Learned estimates of DFT results for possibly hypothetical materials (not first-principles results).

| crystal | space group | theory | effective mass of conduction electrons within the a–b plane [m₀] |
|---|---|---|---|
| PbIrF6 | R-3 | ML-r2SCAN meta-GGA | 20.2 |
| BaLi4Te3 | R-3c | ML-r²SCAN+rVV10 | 0.49 |
| ThGaSbO6 | P312 | ML-r²SCAN+U | 0.43 |
| MnLiK2H6 | P-3m1 | ML-r2SCAN meta-GGA | 2.83 |
| InI3O9 | R-3 | ML-r²SCAN+rVV10 | 1.01 |
| Na2SrAg2Sb2 | R-3m | ML-r²SCAN+rVV10 | 0.178 |
| Ag2SrLi2Sb2 | R-3m | ML-r²SCAN+rVV10 | 0.29 |
| Np2Ba3O7 | I4/mmm | ML-r2SCAN meta-GGA | 1.26 |
| Er2Sr3O5Br2 | I4/mmm | ML-r2SCAN meta-GGA | 0.41 |
| CdBr2 | P-3m1 | ML-r²SCAN+rVV10 | 0.29 |
| MnLi2SiSe4 | I-42m | ML-r2SCAN meta-GGA | 1.27 |
| Ni4OF6 | P4_2/nmc | ML-r²SCAN+U | 3.9 |